Approximate values: calculated results with some random noise added.

Applied to H migration by the interstitial mechanism in Al2O3 (C2/m, θ-phase, charge +1), approximate DFT-r2SCAN gives the migration energy barrier along the [0 1 0] direction as 0.35 eV.
For the migration energy barrier along the [0 0 1] direction of Mo migration by the interstitial mechanism in ZrSiO4 (I41/amd, zircon-type, charge +6), approximate DFT-HSE06 yields 2.0 eV.
In the case of V_O-mediated N_O diffusion in monoclinic hafnium oxide (P2_1/c, q=+1), the migration energy barrier along the [1 -1 0] direction from approximate DFT-r2SCAN is 2.10 eV.
Using approximate DFT-HSE06, we find that the migration energy barrier along the [0 0 1] direction for Cr hopping between interstitial positions in β-silicon nitride (P6_3/m, q=+1, unpaired electrons: 5) is 0.01 eV.
The approximate DFT-r2SCAN prediction for the migration energy barrier along the [0 1 0] direction of Pd hopping between interstitial positions in θ-alumina (C2/m, q=+2) is 1.43 eV.
Note on K hopping between interstitial positions in diamond-cubic carbon (Fd-3m, q=+1): 3D migration energy barrier E_m with approximate DFT-r2SCAN is 1.9 eV.
Method: approximate DFT-HSE06; property: 3D migration energy barrier E_m; structure: B hopping between interstitial positions in diamond-cubic silicon (Fd-3m, q=+1); value: about 0.8 eV.
For the migration energy barrier along the [0 1 0] direction of Zn hopping between interstitial positions in β-gallium oxide (C2/m, q=+2), approximate DFT-HSE06 yields 0.62 eV.
